Estimates, from a fitted model

# ML-estimated lattice constant a [Å]; ML-estimated formation enthalpy [eV atom⁻¹]; ML-estimated bulk modulus B [GPa]; ML-estimated shear modulus [GPa]
Nd2Cd17 (space group R-3m) is 9.97 -0.20 58 28.8
InCuS₁.₅₈Se₀.₄₂ (space group I-42d) is 5.531 -0.59 65 25.2
Ho1 Os4 Pt1 (space group F-43m) is 6.67 -0.26 272 105
Li₀.₉₅Ni₀.₀₅Pt₂ (space group Fd-3m) is 7.99 -0.37 160 59
In2 Mn1 P1 Ru4 (space group I4/mcm) is 6.54 -0.25 187 75
La₁₁In₅.₉₇Al₀.₀₃Ge₄ (space group I4/mmm) is 7.96 -0.72 56 27.7
pyrochlore Sc₂Ge₂O₇ is 9.73 -2.89 238 124
LaNi₂P₀.₄₁Ge₁.₅₉ (space group I4/mmm) is 4.246 -0.77 114 49.7
Gd1 Pb2 Pd2 (space group I4/mmm) is 4.999 -0.63 84 22.7
Cu3 Ge3 Mo2 O12 (space group Ia-3d) is 9.81 -1.65 117 49.5
Co6 Cu1 P4 (space group P-6m2) is 6.98 -0.52 199 89
Ge1 Mn3 Nb1 (space group I4/mcm) is 6.41 -0.28 143 85
Se6 Tb1 Tl9 (space group I4/mcm) is 8.67 -0.60 28.8 13.0
Cs2 F6 Sc1 Tl1 (space group Fm-3m) is 8.65 -3.28 33.6 15.1
As1 B1 Li1 O4 (space group I-4) is 4.805 -2.14 56 42.6
Ir₀.₉₅Cu₀.₀₅O₂ (space group P4₂/mnm) is 4.612 -0.83 290 91
PbMg0.2Ta0.132Nb0.268Ti0.4O3 (space group P4mm) is 4.012 -2.39 87 45.9
Ag1 As12 Br1 P4 S12 (space group P31c) is 11.46 -0.17 15.2 9.0
Li0.05Ir0.95 (space group Fm-3m) is 4.672 -0.02 343 205
Cs1 La1 Se2 (space group R-3m) is 4.474 -2.04 33.7 18.6
H2 Mg2 O1 (space group P4₂/nmc) is 4.082 -1.41 77 56
Al1 Ge2 Rb1 (space group P4/mmm) is 6.84 -0.26 26.8 14.3
Fe2 Nb1 Si1 (space group Fm-3m) is 5.711 -0.41 215 119
Te21As25 (space group R-3c) is 4.274 -0.07 42.1 22.0